Estimated by a model fitted to DFT

{"formula": "C", "sg": "Fd-3m", "case": "W migration by the vacancy mechanism, diamond-cubic, on C's site, paired with a vacancy of C, charge -2", "xc": "ML-r2SCAN", "migration barrier [eV]": 7.94}
{"formula": "4H-SiC", "sg": "P63mc", "case": "Ga on C's site next to Ga on Si's site", "xc": "ML-estimated HSE06", "binding energy Eb for EF at the CBM (isolated defects minus complex) [eV]": -0.81}
{"formula": "HfZrO4 (HZO)", "sg": "Pc", "case": "K–Al defect pair (K_{Zr}–Al_{Zr}), ordered arrangement of the alloy atoms", "xc": "ML-predicted HSE06", "remark": "shallow levels aren't counted", "(2-/4-) level relative to the valence band maximum [eV]": 2.28}
{"formula": "monoclinic zirconia", "case": "Li–Mo defect pair (Li_{i}–Mo_{Zr})", "xc": "estimated HSE06", "remark": "shallow levels aren't counted", "(-/2-) level's depth below the conduction band minimum [eV]": 0.03}